Surrogate-model predictions

InGaZnO4 [P2/m], Ba at a Zn site next to a vacancy on the Ga site, an ordered alloy by ML-estimated HSE06 → binding energy at E_F = the conduction band's bottom 0.67 eV
α-Al2O3, Sb on the Al site paired with an extra, interstitial Fe atom by estimated HSE06 → binding energy associated with Sb_Al(+1) + Fe_i(+1) → Sb_Al–Fe_i(+2) 0.26 eV
alpha-GaN, Mn on Ga's site next to S on N's site by surrogate HSE06 → charge-neutral pair binding energy 2.45 eV
α-Ge, 1NN complex of Te substituting for Ge with a single Al atom replacing Ge by ML-estimated HSE06 → E_B (neutral) 1.59 eV
α-quartz SiO2, Mg on the Si sublattice as a nearest neighbour of a single Si vacancy by surrogate HSE06 → energy gain upon Mg_Si(-2) + v_Si(-2) → Mg_Si–v_Si(-4) -1.12 eV
tetragonal SrTiO3 [I4/mcm], In atom occupying a Ti site next to Ni at a Sr site by ML-predicted HSE06 → energy lowering upon pairing, In_Ti(-1) + Ni_Sr(0) → In_Ti–Ni_Sr(-1) 0.05 eV
zinc-blende AlAs, vacant As site with substitutional Ca on the Al site as its nearest neighbour by ML-HSE06 → binding energy of the pair in charge state -2 0.72 eV
HfSiO4 [I41/amd], Zn atom occupying a Hf site beside Nb substituting for Hf by ML-HSE06 → complex binding energy with E_F at the valence band's top -0.14 eV
silicon, P on Si's site next to interstitial Fe by surrogate HSE06 → binding energy of the complex formed via P_Si(+1) + Fe_i(0) → P_Si–Fe_i(+1) -0.01 eV
ZrSiO4 [I41/amd], first-neighbour pair formed by one Mg atom in place of a host Si atom and the Zn-on-Si substitution by surrogate HSE06 → binding energy with pair and constituents neutral 1.21 eV
monoclinic HfO2 [P21/c], Sc at a Hf site beside a N atom occupying an O site by ML-estimated HSE06 → binding energy (positive if they attract) (between neutral defects) 1.64 eV
zinc-blende GaAs [F-43m], Te at an As site beside a Ca atom occupying a Ga site by ML-predicted HSE06 → energy released by the reaction Ca_Ga(-1) + Te_As(+1) → Ca_Ga–Te_As(0) 0.43 eV
4H-SiC, Mg-on-C substitution immediately neighbouring one F atom in place of a host Si atom by surrogate HSE06 → reaction energy gain for F_Si(+1) + Mg_C(0) → F_Si–Mg_C(+1) 4.24 eV
HfZrO4 [Pc], extra O atom between lattice sites and one N atom in place of a host O atom on neighbouring sites, an ordered alloy by ML-HSE06 → binding energy for N_O(+1) + O_i(0) → N_O–O_i(+1) 2.11 eV
rutile GeO2, In replacing a Ge atom next to K in place of one Ge atom by estimated HSE06 → binding energy of the -4 complex -1.05 eV
bixbyite Y2O3, extra Co atom between lattice sites immediately neighbouring substitutional Si on the Y site by ML-estimated HSE06 → energy released by the reaction Si_Y(0) + Co_i(0) → Si_Y–Co_i(0) 1.56 eV
CuAu-I ordered InGaAs2, Ag occupying one In site and substitutional Cd on the In site side by side, an ordered alloy by ML-HSE06 → binding energy associated with Ag_In(0) + Cd_In(-1) + h⁺ → Ag_In–Cd_In(0) 0.09 eV
2H-MoS2 [P63/mmc], Te_S-K_i complex by estimated HSE06 → reaction energy gain for Te_S(0) + K_i(+1) → Te_S–K_i(+1) 0.01 eV
diamond, Au on the C site paired with a missing C atom by ML-predicted HSE06 → binding energy for all-neutral constituents 7.98 eV
zinc-blende SiGe, first-neighbour pair formed by the O interstitial and substitutional As on the Ge site, an ordered alloy by surrogate HSE06 → binding energy (positive if they attract) (Fermi level at the valence band's top) 0.15 eV
wurtzite BeO, Li occupying one Be site in the first coordination shell of one Cr atom in an interstitial position by ML-HSE06 → fixed-charge binding energy (q = +1) 1.96 eV
2H-WS2 [P63/mmc], N on the S site next to a F atom at an interstitial site by ML-predicted HSE06 → binding energy for N_S(0) + F_i(-1) → N_S–F_i(-1) 0.23 eV
bulk hexagonal BN, substitutional Na on the B sublattice paired with substitutional W on the B sublattice by surrogate HSE06 → neutral-state association energy 4.81 eV
Cu2O [Pn-3m], N_O-Y_Cu pair by estimated HSE06 → pair binding energy (N_O(-1) + Y_Cu(+2) → N_O–Y_Cu(+1)) 1.47 eV
sinoite (Si2N2O), nearest-neighbor pair of an iron interstitial and a phosphorus atom occupying a nitrogen site by estimated HSE06 → energy released by the reaction P_N(0) + Fe_i(0) → P_N–Fe_i(0) 0.61 eV
bixbyite In2O3 [Ia-3], strontium replacing an indium atom paired with a N_i interstitial by ML-predicted HSE06 → binding energy of the +1 complex 1.23 eV
rutile (TiO2), Te in place of one O atom beside C replacing an O atom by surrogate HSE06 → binding energy of the neutral pair 0.84 eV
2H-WSe2 [P63/mmc], Ag_W-Ni_i pair by ML-HSE06 → binding energy (positive if they attract) (Ag_W(-1) + Ni_i(+1) → Ag_W–Ni_i(0)) 0.9 eV
zinc-blende ZnSe [F-43m], Cd_Zn-C_i pair by ML-estimated HSE06 → defect-pair binding energy for Cd_Zn(0) + C_i(+2) → Cd_Zn–C_i(+2) 0.27 eV
baddeleyite (ZrO2), Al_Zr substitution paired with a W atom occupying a Zr site by surrogate HSE06 → neutral-state association energy 3 eV
litharge-type SnO, C_O-La_Sn complex by ML-predicted HSE06 → binding energy (positive if they attract) (between neutral defects) 0.31 eV
rutile SnO2, Mg occupying one Sn site directly beside one Y atom in place of a host Sn atom by ML-estimated HSE06 → binding energy (attraction positive) for Mg_Sn(0) + Y_Sn(0) → Mg_Sn–Y_Sn(0) 1.44 eV